Machine-learning estimates, not calculations

{"formula": "monoclinic hafnia", "case": "Cu_Hf–Oᵢ pair", "xc": "ML-predicted HSE06", "remark": "shallow levels aren't counted", "(−2/−4) charge transition level above the VBM [eV]": 2.99}